Rough figures, taken from calculations and perturbed at random

## zinc-blende ZnTe, diffusion of interstitial vanadium, q = 0, unpaired electrons: 3
approximate r2SCAN results
remark: The search reached its limit of time before it had tried every likely hop, so a lower path is likelier than usual; In r2SCAN, at the highest saddle, a mostly filled level lies 0.31 eV above the host's conduction edge, so with that method's gap the defect may not hold this charge there; If the spin changes on the way, to 5 unpaired electrons, the barrier in r2SCAN could be as low as 0.73 eV; If the spin changes on the way, to 5 unpaired electrons, the barrier in HSE06 could be as low as 0.82 eV
migration barrier (in all three dimensions): 1.2 eV

## zinc-blende GaAs, S_As with a neighbouring V_As, q = -2
approximate r2SCAN results
hopping barrier for long-range diffusion (in all three dimensions): 3.26 eV

## Si3N4, interstitial Zr atom, q = +2, β-phase, unpaired electrons: 2
approximate r2SCAN results
long-range migration barrier (along [0 0 1]): 0.61 eV

## La2O3, Mo in interstitial configuration, q = +6, hexagonal
approximate HSE06 results
kinetic barrier to long-range diffusion (within the (0 0 1) plane): 1.55 eV

## TiO2, Mn atom at an interstitial site with charge +3, anatase, unpaired electrons: 4
approximate r2SCAN results
migration enthalpy (in all three dimensions): 1.28 eV

## CdTe [F-43m], interstitial Sn diffusion, zinc-blende, charge +2
approximate HSE06 results
migration barrier (in all three dimensions): 0.85 eV

## tetragonal SrTiO3, S(i) in the +2 charge state
approximate r2SCAN results
long-range migration barrier (in all three dimensions): 1.37 eV

## hafnon, HfSiO4, interstitial P atom, q = -1
approximate HSE06 results
migration barrier (along [0 0 1]): 1.05 eV

## GeO2 [P3121], diffusing Ag interstitials in charge state +1, α-quartz
approximate r2SCAN results
migration barrier (along [0 0 1]): 0.09 eV

## Y2O3 [Ia-3], diffusing Ga interstitials in the +3 charge state, bixbyite
approximate HSE06 results
kinetic barrier to long-range diffusion (in all three dimensions): 1.48 eV

## bcc Nb, O interstitial
approximate r2SCAN results
hopping barrier for long-range diffusion (in all three dimensions): 1 eV

## SiC [P63mc], Sn_i carrying total charge 0, 4H
approximate HSE06 results
remark: r2SCAN's barrier changed by +0.55 eV from the smaller supercell to the larger, so it may not be converged in the cell's size
migration enthalpy (within the (0 0 1) plane): 2.64 eV

## Si [Fd-3m], diffusing Mn interstitials carrying total charge 0, diamond-cubic, unpaired electrons: 3
approximate r2SCAN results
remark: The lowest form's or the saddle's largest moves, in the smaller cell and then in HSE06, add up to over 0.8 Å, so HSE06's value is less sure
rate-limiting migration barrier (in all three dimensions): 0.37 eV

## NiSi2, N(i), fluorite-type
approximate r2SCAN results
remark: The final single points moved r2SCAN's barrier by +0.14 eV, so it depends on the k-points, or on which electronic state a run finds
hopping barrier for long-range diffusion (in all three dimensions): 0.49 eV

## zinc-blende ZnS, substitutional Ca on the Zn sublattice diffusing with a Zn vacancy in charge state -2
approximate r2SCAN results
remark: The r2SCAN search in 216 sites also met a path whose top is at only about 1.3 eV
hopping barrier for long-range diffusion (in all three dimensions): 1.71 eV

## orthorhombic NiSi, C_i
approximate r2SCAN results
energy barrier for diffusion (excluding formation) (along [1 0 0]): 1.54 eV